# Output of a DFT surrogate for materials that may not exist

[ML-r2SCAN+rVV10] S14H12F12Br2N2 [P-1, #2]: CBM effective mass = 4.8 m0
[ML-r2SCAN+U] Fe8BiSb3RuO21 [P4_2nm, #102]: CBM effective mass = 7.1 m0
[ML-r²SCAN] TbWO4F [P-1]: CBM effective mass = 2.70 m0
[ML-r2SCAN+rVV10] C18H20K2F6MnN12Sb [P-1, #2]: CBM effective mass = 29 m0
[ML-r²SCAN] Na3Al3HfS8 [R-3m]: CBM effective mass = 0.63 m0
[ML-r2SCAN+rVV10] Cs2PaI6 [Fm-3m, #225]: CBM effective mass = 8.6 m0
[ML-r²SCAN] Hf6CrMoN12 [P6_3, #173]: CBM effective mass = 2.31 m0
[ML-r2SCAN+U] Na2InCoWF9 [P1]: CBM effective mass = 20.1 m0
[ML-r²SCAN] YAgHfS4 [Imma, #74]: CBM effective mass = 0.41 m0
[ML-r2SCAN+rVV10] SrAgScTe3 [P2_1/m, #11]: CBM effective mass = 0.50 m0
[ML-r2SCAN+U] Mn2Cr3Co10O29 [P-62m, #189]: CBM effective mass = 14.9 m0
[ML-r2SCAN+rVV10] C11H17NO3 [P-1, #2]: CBM effective mass = 7.7 m0
[ML-r2SCAN+rVV10] HfSn3O5 [P2_1/c, #14]: CBM effective mass = 0.63 m0
[ML-r2SCAN+U+rVV10] CsMnBr2H [R-3m, #166]: CBM effective mass = 3.0 m0
[ML-r²SCAN] RbMg3Ga6BF22 [P-1]: CBM effective mass = 1.23 m0
[ML-r2SCAN+U] ZnMn2SnO6 [P2_1, #4]: CBM effective mass = 1.89 m0